ML-DFT (r2SCAN) predicts that B20Co37Ta43 glass (remark: a learned potential made the glass) has an energy of formation of -0.10 eV atom⁻¹.